Br2 Ca2 Po1 (R$\bar{3}$m, No. 166) | ML-r2SCAN + spin-orbit coupling | r2SCAN-calculated gap including spin-orbit effects: 2.06 eV